Crystal, Symmetry, Case, Method, Remark, Result
Li2BaCaP2, P-3m1, "Ba on P's site, in the growth that favours it most", ML-r²SCAN with HSE06 band edges, further charges may be stable, E_form (EF at midgap) 2.76 eV
cubic NdSe(100)/cubic Cu3Au(100), -, -, ML-r²SCAN+rVV10, this method failed a lab check, work of separation W_sep 1.90 J/m²